Estimated by a model fitted to DFT

At the ML-estimated r2SCAN level, the -1 state of Cu atom at an interstitial site in SiO2 (P3221) (α-quartz) shows a migration barrier of 0.22 eV. According to ML-estimated HSE06, P on Zr's site next to Si on Zr's site in HfZrO4 (Pc) (an ordered alloy) (remark: shallow levels aren't counted) has a transition level above valence band (+1/-1) of 4.37 eV. According to ML-HSE06, the Co interstitial adjacent to Sc occupying one Si site in 4H-SiC has a binding energy with the Fermi level at mid-gap of 1.01 eV. According to estimated HSE06, Be on Ga's site next to Hf on Ga's site in zinc-blende GaAs (F-43m) has a complex binding energy for total charge 0 of 0.32 eV. At the ML-HSE06 level, a single W atom replacing Hf and an interstitial Li atom on neighbouring sites in baddeleyite-type HfO2 shows a defect-pair binding energy for W_Hf(-1) + Li_i(-1) → W_Hf–Li_i(-2) of 1.1 eV. According to surrogate HSE06, interstitial Ga next to interstitial Ga in β-Ga2O3 (C2/m) has a binding energy (positive if they attract) (Ga_i(+1) + Ga_i(+1) + 2 e⁻ → Ga_i–Ga_i(0)) of 0.69 eV. According to estimated HSE06, C on Ge's site next to Zn on Ge's site in germanium has a binding energy when E_F lies at the valence band's top of 0.4 eV. At the estimated HSE06 level, a C_i interstitial beside an Al vacancy in wurtzite AlN shows a charge-conserving binding energy for v_Al(-2) + C_i(0) → v_Al–C_i(-2) of 3.77 eV. At the ML-HSE06 level, one N atom in an interstitial position and Ni at a site normally held by Al on neighbouring sites in θ-Al2O3 shows a binding energy of the complex formed via Ni_Al(-1) + N_i(+1) → Ni_Al–N_i(0) of 1.38 eV. According to ML-estimated r2SCAN, interstitial Hf diffusion in ZrO2 (P42/nmc) (tetragonal, charge +4) has a diffusion barrier of 2.56 eV. At the surrogate r2SCAN level, Na_B + V_B complex, q = -5 in BN (zinc-blende) shows a hopping barrier for long-range diffusion of 3.43 eV. According to estimated HSE06, interstitial Cr atoms [+2] in rhombohedral LaAlO3 has a hopping barrier for long-range diffusion of 1.55 eV. According to ML-predicted HSE06, Ag on Si's site next to interstitial Fe in silicon (remark: shallow levels aren't counted) has a location of ε(+1/0) above the valence band edge of 0.53 eV. According to ML-estimated HSE06, W atom at an interstitial site [+4] in GeO2 (P3121) (α-quartz) has a migration energy of 1.66 eV. According to ML-HSE06, F on N's site next to Nb on Si's site in Si2N2O (Cmc21) (remark: shallow levels aren't counted) has a transition level above valence band (-2/-3) of 5.97 eV. According to ML-predicted r2SCAN, the +3 state of Au in interstitial configuration in HfSiO4 (zircon-type) has a kinetic barrier to long-range diffusion of 0.94 eV. According to surrogate HSE06, Se-site As with an adjacent Se vacancy, q = +1 in zinc-blende ZnSe has a diffusion barrier of 1.72 eV. At the ML-HSE06 level, Ta on B's site next to interstitial Cu in cubic BAs (F-43m) shows a binding energy (positive if they attract) (between neutral defects) of 0.93 eV. According to ML-HSE06, Be occupying one In site paired with Te at a site normally held by O at nearest-neighbour distance in bixbyite In2O3 (Ia-3) (remark: shallow levels aren't counted) has a +3/+1 level relative to the VBM of 1.47 eV. According to estimated HSE06, a nearest-neighbor pair of a V_O vacancy and a Zr atom occupying a Mg site in rock-salt MgO has an association energy for Zr_Mg(+1) + v_O(0) → Zr_Mg–v_O(+1) of 0.6 eV.